| Formula | Functional | Remark | Result |
|---|---|---|---|
| HoNiSb(110) with a SnS(100) overlayer | ML-r2SCAN+rVV10 with HSE06 band edges | 4f levels left out | valence band offset of SnS with respect to HoNiSb -0.8 eV |
| BaSnO$_{3}$(110) with a Cu$_{2}$ZnSiS$_{4}$(010) overlayer | ML-r2SCAN+rVV10 with HSE06 band edges | - | valence band offset of Cu$_{2}$ZnSiS$_{4}$ with respect to BaSnO$_{3}$ 2.2 eV |
| P4/nmm BiOBr(001) on Pmc21 ScAlN2(100) [wurtzite (11-20)] | ML-r2SCAN+rVV10 with HSE06 band edges | - | valence band offset of BiOBr with respect to ScAlN$_{2}$ -2.5 eV |
| P-3m1 Mg3Sb2(01-11) on P-3m1 ZrSe2(0001) | ML-r2SCAN+rVV10 with HSE06 band edges | - | valence band offset of Mg$_{3}$Sb$_{2}$ with respect to ZrSe$_{2}$ 0.8 eV |
| hexagonal MoTe$_{2}$(0001) with a CaBr$_{2}$(110) overlayer | ML-r2SCAN+rVV10 with HSE06 band edges | - | valence band offset of CaBr$_{2}$ with respect to MoTe$_{2}$ -2.9 eV |
| SiGe(110) with a WSe$_{2}$(0001) overlayer | ML-r2SCAN+rVV10 with HSE06 band edges | - | valence band offset of WSe$_{2}$ with respect to SiGe -0.2 eV |
| Si$_{2}$N$_{2}$O(110) with an AlSb(111)B overlayer | ML-r2SCAN+rVV10 with HSE06 band edges | - | valence band offset of AlSb with respect to Si$_{2}$N$_{2}$O 2.5 eV |
| SnTe(110) with a GeSb$_{2}$Te$_{4}$(0001) overlayer | ML-r2SCAN+rVV10 with HSE06 band edges | - | valence band offset of GeSb$_{2}$Te$_{4}$ with respect to SnTe -0.4 eV |
| cubic ZnS(110) with a SrMoO$_{4}$(112) overlayer | ML-r2SCAN+rVV10 with HSE06 band edges | - | valence band offset of SrMoO$_{4}$ with respect to ZnS -2.4 eV |
| P63mc GaN(10-10) on P63/mmc InSe(0001) | ML-r2SCAN+rVV10 with HSE06 band edges | - | valence band offset of GaN with respect to InSe -0.5 eV |
| TeO$_{2}$(100) with a ZnGeN$_{2}$(010) overlayer | ML-r2SCAN+rVV10 with HSE06 band edges | - | valence band offset of ZnGeN$_{2}$ with respect to TeO$_{2}$ 0.6 eV |
| Fm-3m Cs2ZrCl6(110) on I-42d CuInS2(110) | ML-r2SCAN+rVV10 with HSE06 band edges | - | valence band offset of Cs$_{2}$ZrCl$_{6}$ with respect to CuInS$_{2}$ -3.0 eV |